At the ML-r2SCAN level, amorphous Si83Zr17 oxynitride with 41% N (remark: a learned potential made the glass) shows a static dielectric constant of 8.0.

According to ML-r2SCAN+rVV10, Cs4RbH5 (R-3m) has a hole effective mass mp* of 0.83 m_e.

At the ML-r2SCAN level, Hf₆Sc₃S₁₁O (#25) shows an E_form of -2.00 eV/atom.

According to ML-r2SCAN, MnCo₂AuAl₄ (#6) has a B0 of 130 GPa.

According to ML-r2SCAN+rVV10, C2/c Y₂MoO₆(100) on top of Cmc2₁ Ca₃Ti₂O₇(100) (remark: this method failed a lab check) has a work of separation of 1.27 J m⁻².

According to ML-HSE06, the (101) surface of MgGeSb2 (I-42d) (from the bulk band edges) has an E_vac − E_VBM of 4.43 eV.

According to ML-r2SCAN, Np₁₅Mn₂Si₁₀W (#193) has a predicted energy band gap of 0.00 eV.

According to ML-r2SCAN with HSE06 band edges, a Vac_Bi center in Zr₂Ru₃Bi₂ (#160) (in the growth limit that most favours this defect) (remark: further charges may be stable) has a formation energy ΔEf with the Fermi level at the center of the bandgap of 3.46 eV.